Surrogate-model predictions

ML-r2SCAN+rVV10 run on cubic HfC (100)/cubic Ca3SnO (110) junction (remark: this method failed a lab check: work of separation) finished: work of separation = 0.92 J/m²
ML-r2SCAN+rVV10 run on rhombohedral CrGeTe3 (0001)/hexagonal WSe2 (0001) junction finished: work of separation = 0.3 J/m²
ML-r2SCAN+rVV10 run on tetragonal FePt (001)/orthorhombic SrH2 (001) junction (remark: this method failed a lab check: work of separation) finished: work of separation = 1.64 J/m²
ML-r2SCAN+rVV10 run on hexagonal NiSb (10-10)/orthorhombic InGaN2 (100) [wurtzite (11-20)] junction (remark: this method failed a lab check: work of separation) finished: work of separation = 1.61 J/m²
ML-r2SCAN+rVV10 run on tetragonal Sr2Nb5O9 (001)/orthorhombic V3B4 (001) junction finished: work of separation = 4.44 J/m²
ML-r2SCAN+rVV10 run on monoclinic NbAs2 (001)/NaCl-type NdTe (100) junction finished: work of separation = 2 J/m²
ML-r2SCAN+rVV10 run on cubic LaRu2 (111)/hexagonal Ta3AlC2 (0001) junction finished: work of separation = 3.36 J/m²
ML-r2SCAN+rVV10 run on hexagonal MoN (10-10)/orthorhombic PbBi2S4 (001) junction (remark: this method failed a lab check: work of separation) finished: work of separation = 1.5 J/m²
ML-r2SCAN+rVV10 run on hexagonal NiSb (10-11)/tetragonal Ta2Si (101) junction finished: work of separation = 3.47 J/m²
ML-r2SCAN+rVV10 run on cubic ZnSe (100)/PbFCl-type CaHBr (001) junction finished: work of separation = 0.34 J/m²
ML-r2SCAN+rVV10 run on tetragonal Ir3Si (101)/cubic ZrRu (110) junction finished: work of separation = 4.85 J/m²
ML-r2SCAN+rVV10 run on hexagonal CuS (0001)/cubic HfRu (110) junction finished: work of separation = 3.57 J/m²
ML-r2SCAN+rVV10 run on monoclinic As2Te3 (201)/chalcopyrite AgGaTe2 (110) junction finished: work of separation = 0.25 J/m²
ML-r2SCAN+rVV10 run on cubic FeRh (100)/rhombohedral RbLuS2 (10-14) junction (remark: this method failed a lab check: work of separation) finished: work of separation = 1.46 J/m²
ML-r2SCAN+rVV10 run on tetragonal VNi3 (101)/SiO2 (101) (P4_12_12) junction (remark: this method failed a lab check: work of separation) finished: work of separation = 2.65 J/m²
ML-r2SCAN+rVV10 run on Ti-terminated Ti2AlC (0001) (211 MAX type)–Bi (0001) interface (remark: this method has passed no lab check, and failed one on pairs that react) finished: work of separation = 2.24 J/m²